Rough figures, taken from calculations and perturbed at random

zinc-blende GaAs, Li interstitial as a nearest neighbour of Be on the Ga sublattice; approximate HSE06; complex binding energy for total charge 0 0.25 eV
hexagonal GeO2, F on O's site next to P on Ge's site; approximate HSE06; fixed-charge binding energy (q = +2) -0.69 eV
monoclinic HfO2, Mg on the Hf sublattice adjacent to one In atom in place of a host Hf atom; approximate HSE06 (remark: the host may rearrange around In_Hf–Mg_Hf(+2); the host may rearrange around In_Hf(+1); the host may rearrange around Mg_Hf(+1)); energy gain upon In_Hf(+1) + Mg_Hf(+1) → In_Hf–Mg_Hf(+2) 0.37 eV
c-In2O3, Zn in place of one In atom beside Al on the In site; approximate HSE06; binding energy (Fermi level at mid-gap) 0.37 eV
monoclinic ZrO2 (P21/c), complex of F at an interstitial site and a single F atom replacing O at nearest-neighbour separation; approximate HSE06 (remark: F_O–F_i(+2) can rearrange into a lower defect; F_O–F_i can rearrange into a lower defect; F_i(+1) can rearrange into a lower defect; F_i can rearrange into a lower defect); binding energy (positive if they attract) (Fermi level at the host's own trapped hole's level) 0.45 eV
2H-MoS2 (P63/mmc), Cl at a site normally held by S paired with the Ti_Mo substitutional defect at nearest-neighbour distance; approximate HSE06; pair binding energy for a Fermi level at mid-gap 1.04 eV
wurtzite AlN (P63mc), Ga on Al's site next to a vacancy of N; approximate HSE06; association energy for Ga_Al(0) + v_N(+1) → Ga_Al–v_N(+1) 0.65 eV
α-quartz SiO2, 1NN complex of a single Na interstitial with a single Mg atom replacing Si; approximate HSE06 (remark: the host may rearrange around Mg_Si–Na_i(+1); the host may rearrange around Mg_Si(0)); fixed-charge binding energy for Mg_Si(0) + Na_i(+1) → Mg_Si–Na_i(+1) 1.53 eV
diamond-cubic Ge, Sn_Ge-H_i complex; approximate HSE06; binding energy (Fermi level at mid-gap) -0.07 eV
HfZrO4 (Pc), Mg on Hf's site next to a vacancy of O, an ordered alloy; approximate HSE06; binding energy (positive if they attract) (Mg_Hf(-2) + v_O(-2) → Mg_Hf–v_O(-4)) -0.81 eV
β-Ga2O3, first-neighbour pair formed by a single Sn atom replacing Ga and the In_Ga substitutional defect; approximate HSE06; binding energy of the pair in charge state +1 -0.26 eV
2H-WS2, Re_W-V_W pair; approximate HSE06 (remark: the donor level of Re_W is probably too deep); binding energy (attraction positive) for Re_W(+1) + v_W(-2) → Re_W–v_W(-1) 1.2 eV